Estimates, from a fitted model

Columns: ML-estimated band gap [electron volts]; ML-estimated formation enthalpy [eV atom⁻¹]; ML-estimated average volume per atom [Å³/atom]
Rh(InS2)3 is 1.38 -0.68 21
CsNaS0.95O0.05 is 3.16 -1.29 30
Al0.92Yb0.08BO3 is 3.87 -3.11 8.4
KGdCdTe3 (potassium gadolinium cadmium telluride) (Cmcm) is 2.00 -1.19 34
Ca0.9Yb0.1Zn2Sb2 is 0.27 -0.53 26
Sr3Si0.6Ge0.4O is 0.77 -1.52 26
TlP0.95As0.05S2 is 2.39 -0.33 25
In1.9Cu0.1Se2.8 (indium copper selenide) is 1.45 -0.61 28
Tb0.06Y0.94VO4 is 3.73 -3.20 13.3
Cs4Sn(PSe3)4 is 1.98 -0.70 33
ZnNa2O4 is 3.57 -1.30 12.6
CuCSe3 is 1.98 0.09 22
MgBiISe2 (Cmcm) is 1.31 -0.79 28
AgCo0.7Nd0.3O2 (silver cobalt neodymium oxide) is 1.39 -1.34 12.6
YLaV2O8 is 3.45 -3.17 14.0
CaNi2(PO4)2 is 4.57 -2.42 11.1
Rb2Mo2S2O11 is 3.35 -1.84 16.0
Mg3ZnTe4 (magnesium zinc telluride) is 2.96 -0.94 32
Ba3In2N4 (barium indium nitride) (Pnma) is 1.39 -0.57 20
As0.02P0.98 is 0.46 -0.02 20
CuAl0.31Ga0.69Te2 (I-42d) is 1.47 -0.39 27
CsZn2Br3 (cesium zinc bromide) is 4.22 -1.34 33
AuAsSe4 (P-1) is 1.24 -0.07 26
K3Zn2Ga4H3Se11 is 2.78 -0.83 25
Ga0.9B0.1N is 3.51 -0.73 11.0
CsSm0.85Y0.15S2 (cesium samarium yttrium sulfide) is 3.44 -2.11 30
Ce0.97Pr0.03Si4Mn2O12 is 3.34 -3.04 11.8
Ba2P1.77Cr0.23S5 is 2.10 -1.40 26
Sb2S0.11Se2.89 is 1.16 -0.26 27
MgScGaSeS3 is 2.51 -1.54 22
NdSi2SbS2O5 is 3.49 -2.45 17.2
Sb2PbS4 is 1.54 -0.35 25